These calculated values have been blurred a little, so none is exact

bixbyite Y2O3, F_O substitution next to Si at an Y site by approximate HSE06 => location of ε(+3/+2) above the valence band edge 0.12 eV
α-quartz GeO2 (space group P3121), silicon atom occupying a germanium site paired with a V_O vacancy by approximate HSE06 (remark: Si_Ge–v_O(+2) may not be converged) => (+2/0) level measured from the valence band maximum 2.54 eV
β-Si3N4 (space group P63/m), nitrogen vacancy beside a B_Si substitution by approximate HSE06 (remark: B_Si–v_N(-2) has rearranged away from the named sites) => 0/-2 ionization level above the VBM 5.19 eV
silicon, Sn_Si-C_i complex by approximate HSE06 => E(+1/0) − E_VBM 0.41 eV
wurtzite AlN, Mg on the Al sublattice and Zn at a site normally held by Al on neighbouring sites by approximate HSE06 => +1/0 thermodynamic level (from VBM) 0.73 eV
α-Al2O3, C on the O site paired with Zn at an Al site by approximate HSE06 => ε(+1/-1) − E_V 3.26 eV
rock-salt MgO, nearest-neighbour configuration of the V_O defect and the Ti_Mg substitutional defect by approximate HSE06 => thermodynamic +2/+1 level above the valence band 3.58 eV
alpha-quartz SiO2 (space group P3221), nearest-neighbor pair of Mg at a Si site and substitutional B on the Si sublattice by approximate HSE06 => location of ε(-1/-2) above the valence band edge 3.04 eV